amorphous B0.51K0.21Si0.19W0.09Ox
functional: ML-r2SCAN with HSE06's shift
remark: a learned potential made the glass; this method failed a lab check
refractive index at 633 nm: 1.537

monoclinic CaMg3In9 (space group C2/m)
functional: ML-DFT-r2SCAN
width of hyperbolic range: 0.000 eV

Ba2Rh12Si7 (space group P-6)
functional: ML-DFT-r2SCAN
highest plasma frequency: 2.74 eV

tetragonal Rh2CrIn (space group P4/mmm)
functional: ML-DFT-r2SCAN
resistivity times mean free path: 16.9 ×10⁻¹⁶ Ω m²